ML-r2SCAN meta-GGA gives the (021) surface of Hf2TaC in P-1 a surface energy of 2.2 J/m².